Machine-learning estimates for known or invented materials

formula  symmetry  theory  modulus of rigidity [GPa]
Pr4Nd3Ta9Se4O28  P21/m  ML-DFT (r2SCAN)  68
TiAl3Fe12Ge4  P-62m  ML-r²SCAN+rVV10  66